Machine-learning estimates, not calculations

Calculations on In6S7 (100) [P2_1/m] covered by Pd3Sn (110) [Pm-3m] with ML-r2SCAN+rVV10 (remark: this method failed a lab check: work of separation) yield a work of separation of 1.78 J/m^2.
Calculations on Li2S (110) [Fm-3m] covered by BiOBr (001) [P4/nmm] with ML-r2SCAN+rVV10 yield a work of separation of 0.31 J/m^2.